These calculated values have been blurred a little, so none is exact

alpha-quartz silicon(IV) oxide (P3221), F replacing O complexed with As replacing Si | approximate HSE06 hybrid DFT | transition level above valence band (+2/0) 1.83 eV
hexagonal boron nitride, H interstitial complexed with a vacancy on the N sublattice | approximate HSE06 hybrid DFT | binding energy (positive if they attract) (v_N(+1) + H_i(-1) → v_N–H_i(0)) 3.35 eV
TiO2 (P42/mnm), Ga migration by the interstitial mechanism, rutile, charge +3 | approximate r2SCAN meta-GGA | migration barrier (along [0 0 1]) 0.62 eV
monoclinic hafnium dioxide, Li interstitial complexed with Lu replacing Hf | approximate HSE06 hybrid DFT | binding energy (positive if they attract) (between neutral defects) 5.33 eV